ML estimates for materials that may not exist (not calculations):

Compound & Space group & Method & Electronic permittivity \\
\hline
Ra$_3$(AsO$_4$)$_2$ & No. 166 & ML-DFT-HSE06 & 3.17 \\
Mg$_2$OsH$_4$ & No. 63 & ML-DFT-HSE06 & 5.59 \\